Machine-learning estimates, not calculations

Q: What does ML-HSE06 give for a single Mo atom replacing Hf directly beside Y at a site normally held by Hf in HfO2 (Pca21) (remark: shallow levels aren't counted)?
A: The transition level above valence band (-3/-4) is 5.37 eV.